Estimates, from a fitted model

# ML-estimated bulk modulus [GPa]; ML-estimated formation enthalpy [eV/atom]; ML-estimated Debye temperature Θ_D [K]; ML-estimated volume per atom [Å³]; ML-estimated highest optical phonon frequency [cm⁻¹]
LiPO<sub>2</sub>F<sub>2</sub>, 17.6 -2.8 328 13.1 1200
Rb<sub>3</sub>Au<sub>2</sub>F<sub>9</sub> (rubidium gold fluoride), 20.4 -2.0 169 18.4 550
LiFe<sub>2</sub>As<sub>2</sub> (lithium iron arsenide), 58 -0.36 267 15.2 330
Mn<sub>0.4</sub>Al<sub>1.6</sub>Mo<sub>3</sub>C (manganese aluminum molybdenum carbide), 222 -0.26 407 13.3 610
La<sub>0.98</sub>Ho<sub>0.02</sub>GdO<sub>3</sub> (lanthanum holmium gadolinium oxide), 137 -3.8 386 15.6 590
Ni7P6H4O24, 95 -1.9 566 10.1 2000
In-Ni compound In<sub>2</sub>Ni, 94 -0.20 268 18.9 190
LaGa12Os4, 125 -0.33 309 17.1 280